LaNbGe3 (No. 194) by ML-r2SCAN (remark: without LO-TO splitting) → highest-frequency Γ mode without LO–TO splitting 272 cm-1
FeZrO3F (No. 2) by ML-r2SCAN+U (remark: without LO-TO splitting) → highest-frequency Γ mode without LO–TO splitting 769 cm-1
SrLi3Ca2As3O12 (No. 2) by ML-r2SCAN (remark: without LO-TO splitting) → highest-frequency Γ mode without LO–TO splitting 876 cm-1
Sr3CaLa2In5 (No. 160) by ML-r2SCAN (remark: without LO-TO splitting) → highest-frequency Γ mode without LO–TO splitting 147 cm-1
ordered RaSe0.25S0.75 (No. 65) by ML-r2SCAN+rVV10 (remark: without LO-TO splitting) → highest-frequency Γ mode without LO–TO splitting 195 cm-1
MnZn3SiTe2Au2S5 (No. 31) by ML-r2SCAN (remark: without LO-TO splitting) → highest-frequency Γ mode without LO–TO splitting 474 cm-1
MgY2O4 (No. 62) by ML-PBE0 (remark: without LO-TO splitting) → highest-frequency Γ mode without LO–TO splitting 760 cm-1
SmMg2LaO6 (No. 146) by ML-r2SCAN (remark: without LO-TO splitting) → highest-frequency Γ mode without LO–TO splitting 670 cm-1
CaRhSbO5 (No. 15) by ML-r2SCAN (remark: without LO-TO splitting) → highest-frequency Γ mode without LO–TO splitting 760 cm-1
Hg4B6O12Se (No. 217) by ML-r2SCAN (remark: without LO-TO splitting) → highest-frequency Γ mode without LO–TO splitting 1111 cm-1
MgSc2Te4 (No. 62) by ML-r2SCAN+rVV10 (remark: without LO-TO splitting) → highest-frequency Γ mode without LO–TO splitting 300 cm-1
BaCu2GeS4 (No. 23) by ML-r2SCAN (remark: without LO-TO splitting) → highest-frequency Γ mode without LO–TO splitting 383 cm-1